Properties predicted by machine learning

crystal	space group	theory	result
ordered InSe0.25S0.75	Pm	ML-r2SCAN	ε∞ (r2SCAN) 7.64
Cs4KNa4La2YCl18	Fm-3m	ML-r2SCAN	ε∞ (r2SCAN) 2.53
SrTm2S4	Pnma	ML-r²SCAN and r²SCAN+rVV10	electronic dielectric constant 5.47
Mg3Se2S	Cmc21	ML-r2SCAN	ε∞ (r2SCAN) 4.07
CdGa4Sb4Te	R3m	ML-r²SCAN and r²SCAN+rVV10	electronic dielectric constant 14.0
KY5Se8	C2/m	ML-HSE06	electronic dielectric constant 5.59
La5YSc4Se3O24	P-1	ML-HSE06	electronic dielectric constant 4.02
CaFeHf2O6	C2/c	ML-HSE06	electronic dielectric constant 3.74
BaLa2Y2O7	P42/mnm	ML-r2SCAN	electronic dielectric constant 4.11
MoOsF4	P4/mmm	ML-r²SCAN+U and HSE06	electronic dielectric constant 3.67
H17C20N3O11	P-1	ML-HSE06	electronic dielectric constant 2.89
LiMg2GaTe4	I-42m	ML-r²SCAN and r²SCAN+rVV10	electronic dielectric constant 5.74